Approximate values: calculated results with some random noise added.

For GeBi2Te4 on GaS (remark: this method failed a lab check: barrier for holes), the valence band offset (bottom layer relative to the top layer) expected from approximate r²SCAN+rVV10 with HSE06 band edges is about -1.2 eV.
The ideal work of separation for a fcc Al(111)/monoclinic PbTi3O7(001) junction (remark: this method failed a lab check: work of separation), according to approximate r²SCAN+rVV10, is 0.85 J/m².
The approximate r2SCAN meta-GGA data give the migration energy along [0 0 1] for Zr migration by the interstitial mechanism in TiO2 (P42/mnm, rutile, charge +4) (remark: In r2SCAN a form with the displaced host atom further from the guest, or the host further rearranged, lies up to 0.5 eV below the lowest compact form) as 1.01 eV.
Note that the approximate r2SCAN meta-GGA interfacial segregation energy (Ge bulk reference) for In in place of Ge or Si at the interface of Ge on Si(001) (0.84×10¹⁴ per cm²) is 0.0 eV.
The pairing energy (energy cost of separating the pair) for neutral defects for Sn on Zn's site next to Sn on Zn's site in wurtzite ZnO (P63mc), according to approximate HSE06 hybrid DFT, is about 0.13 eV.
